{"compound": "a-B–Ta–Te–O (26.1 at.% B, 5.9 at.% Ta, 4.8 at.% Te and 63.3 at.% O)", "method": "ML-r²SCAN+rVV10", "remark": "a learned potential made the glass", "elastic modulus [GPa]": 46}
{"compound": "a-Ba0.8Sn0.2O1.2 gate dielectric on GaN", "method": "ML-r²SCAN with hybrid band edges", "remark": "a learned potential made the glass; this method failed a lab check", "conduction band offset (insulator minus the semiconductor) [eV]": 0.7}
{"compound": "CaHg4Mo4RuO18", "space_group": "I41/amd", "method": "ML-hybrid DFT (HSE06)", "high-frequency relative permittivity": 4.7}
{"compound": "amorphous SiO2/HfO2 stack with an oxide layer whose cations are 50% beryllium and 50% samarium", "method": "ML-DFT (r2SCAN)", "remark": "a learned potential made the glass; this method failed a lab check; the HfO2 is largely crystalline", "threshold voltage shift ΔVth [V]": -0.27}
{"compound": "Sc3SbS6", "space_group": "C2", "method": "ML-r²SCAN+rVV10", "hole eff. mass [m_e]": 0.8}
{"compound": "La2PdCu", "space_group": "Amm2", "method": "ML-DFT (r2SCAN)", "estimated band-gap energy [eV]": 0.0}
{"compound": "CuPd(110) on LaAlO3(10−10) (rhombohedral perovskite structure)", "method": "ML-r²SCAN+rVV10 with HSE06 band edges", "ΦBn [eV]": 2.3}
{"compound": "V3CrCoB4", "space_group": "Cm", "method": "ML-DFT (r2SCAN)", "bulk modulus [GPa]": 285}
{"compound": "PtTeS", "space_group": "P3m1", "system": "(10-12)-oriented surface", "method": "ML-r²SCAN+rVV10", "specific surface energy [J/m^2]": 0.7}
{"compound": "VGe2Te6IrSe6", "space_group": "P-62m", "method": "ML-DFT (r2SCAN)", "electron-phonon resistivity at 300 K [μΩ cm]": 141}
{"compound": "ZnNb3S8", "space_group": "C2/c", "method": "ML-r²SCAN+rVV10", "shear modulus G [GPa]": 24}
{"compound": "AgFe(SO4)2", "space_group": "C2/m", "method": "ML-r²SCAN+U", "hole eff. mass [m_e]": 6}